Predictions of a model fitted to DFT for possibly hypothetical materials (not calculations).

| Formula | Space group | Theory | Unscreened Drude plasma energy [eV] |
|---|---|---|---|
| CaSc2Al6 | P6/mmm | ML-DFT (r2SCAN) | 4.80 |
| Ti8CoSi2 | C2/m | ML-DFT (r2SCAN) | 1.91 |
| La2ZnIn | P4/mmm | ML-DFT (r2SCAN) | 3.40 |
| Pt7Ga | Fm-3m | ML-DFT (r2SCAN) | 5.53 |
| Mg4AlAg10 | R-3m | ML-DFT (r2SCAN) | 7.07 |
| Y2ZrSc4Pd5 | Cmmm | ML-DFT (r2SCAN) | 4.17 |
| SrAuGa2 | R-3m | ML-DFT (r2SCAN) | 5.08 |
| La4Zn2InSnRh12 | C2/m | ML-DFT (r2SCAN) | 2.50 |
| Ag3La | Fdd2 | ML-DFT (r2SCAN) | 2.73 |
| Au12Zn3Al | P4/mmm | ML-DFT (r2SCAN) | 7.55 |
| Y2Nb2GeSi | P4mm | ML-DFT (r2SCAN) | 3.43 |
| Zr4As3Se | Cmmm | ML-DFT (r2SCAN) | 4.49 |